ML estimates for possibly hypothetical materials (not calculations):

BaCa2O3 [I4/mmm], (101) surface by ML-r²SCAN => VBM depth below vacuum 3.10 eV
rhombohedral SrSnO$_3$(10-11) surface [R-3] by ML-r²SCAN => VBM depth below vacuum 5.38 eV
Ba7Nb2ZnO13 [R3c], (11-20) surface by ML-r²SCAN => VBM depth below vacuum 3.49 eV
cubic KSrTiTaO$_6$(1 1 0) surface [F-43m] by ML-r²SCAN => VBM depth below vacuum 6.46 eV